Estimates, from a fitted model

# ML-estimated elastic constant c11 [GPa]; ML-estimated Debye temperature [K]
C2Hf | 419, 511
Fe0.33Rh0.67 | 302, 413
Mo5ZrP2 | 393, 454
Sn0.9956S0.75Te0.25 | 74, 202
V0.95Cr0.05 | 242, 400
ordered Na0.5K0.5I | 27.3, 142
CaHgH4 | 67, 251
Cu3Ga | 154, 317
Li9Mo5P23Si | 139, 455
Sm0.2Hf0.8O1.909 | 330, 441
NbRe3 | 471, 299
AlPd3 | 225, 325
tetragonal GaNaS2 (I-42d) | 80, 256
NaCaF3 | 118, 465
GdIr3NiP | 307, 277
CaFI | 66, 207
Al3Fe2Gd3O12 | 295, 580
In7W3 | 162, 250
MnHgTl3I7 | 25.3, 96.6
Co3.61Pt3.39 | 386, 322
cubic CaO9Sr3Ta2 (Pm-3m) | 249, 433
PC | 268, 757
cubic Rh0.99Ir0.01 (Fm-3m) | 413, 494
BaF3Rb | 71, 245